README: all listed values are machine-learned estimates of what the stated method would give and should not be cited as calculations or measurements. Some random noise has been added.

With the ML-estimated r2SCAN functional, the interface segregation energy (referenced to the dopant inside the semiconductor, negative if the best interface site attracts it) for a single Zn atom replacing Si at the junction of Rh2Ge and Si(001) (remark: an idealized interface) works out to about -2.40 eV.
ML-estimated HSE06 puts the complex binding energy (sum of the two neutral formation energies minus that of the neutral pair) for rock-salt MgO with Sc substituting for Mg sitting right next to a vacancy on the Mg sublattice at 4.6 eV.
If ML-estimated HSE06 is used for monolayer MoS2 with one Cu atom adsorbed on the sheet sitting right next to a single B adatom, the resulting pair binding energy (energy of the isolated neutral defects minus that of the neutral pair) is about 0.6 eV.
This section concerns the Na_i defect attached to a cluster of four Mg substituted next to a vacancy in Si, whose attachment energy (one extra neutral interstitial joining a neutral cluster, positive if bound) in ML-estimated HSE06 is 2.2 eV.
For Nb3Rh on Si(110) with C at an interstitial site at the interface (remark: an idealized interface), ML-estimated r2SCAN gives the bulk-to-interface segregation energy as -3.12 eV.
ML-estimated HSE06 puts the pair binding energy (energy of the isolated neutral defects minus that of the neutral pair) for a single Cu interstitial paired with a single Sb atom replacing O at nearest-neighbour distance in hexagonal La2O3 at 3.6 eV.
Density functional theory with ML-estimated r2SCAN puts the segregation energy (best interface site versus semiconductor bulk, negative values favour pile-up) for Sb at a site normally held by Si where Pt2Si meets SiGe(001) (remark: an idealized interface) at about 0.0 eV.
For Co(0001) on Si2N2O(110) (sinoite structure) with 1.3e15 atoms/cm² of Cl between them (remark: not checked against measurements), the ML-estimated r2SCAN relaxed work of separation is 0.99 J/m2.
Our ML-estimated HSE06 estimate of the binding energy (cost of moving the two defects far apart, all species neutral) for the F_Si substitutional defect directly beside an extra Ru atom between lattice sites in SiGe, ordered as zinc blende (the real alloy is random) is 2.63 eV.
Using ML-estimated r2SCAN, we find that the film-substrate work of separation (including relaxation, with the impurity remaining on the surface where it is more stable) for the Co(0001)/SrO-ended cubic perovskite-type SrTiO3(001) boundary decorated with an amount of B equivalent to 0.33 ML (remark: not checked against measurements) is about 2.7 J/m2.
If you need the best-site segregation energy (interface minus semiconductor interior) for the S_i defect at the buried interface of Nb2Se3-covered Si(110) (remark: an idealized interface), ML-estimated r2SCAN gives -3.70 eV.
What does ML-estimated r2SCAN give for the interfacial dopant segregation energy of the ScSi (CrB type)/Si(111) interface with one Bi atom in place of a host Si atom (remark: an idealized interface)? -1.25 eV.
The short answer is that the ML-estimated r2SCAN best-site segregation energy for C at an interstitial site at the plane of contact between Zr and Si(111) (remark: an idealized interface) is about -3.0 eV.
For one Zr atom in place of a host Ca atom next to Sb occupying one F site in CaF2 (Fm-3m) (remark: all defects neutral), the ML-estimated HSE06 binding energy is about 3.6 eV.
As for the first-neighbour pair formed by an interstitial Cr atom and B on the Si sublattice in α-quartz SiO2 (remark: all defects neutral), the defect-defect binding energy with ML-estimated HSE06 comes out at about 6.9 eV.
Estimated work of separation (relaxed, with the impurity staying on whichever surface gives the lower energy) for a layer of Ir(111) on a substrate of La2O3(0001) (A-type sesquioxide structure) with 0.33 ML of Al sandwiched between them (remark: not checked against measurements) (ML-estimated r2SCAN): 1.8 J/m2.
Based on ML-estimated r2SCAN, the relaxed work of separation for CuPd(110) bonded to SiO2(111) (α-cristobalite structure) with 4.8 atoms/nm² of Si in between (remark: not checked against measurements) is estimated at 0.18 J/m².
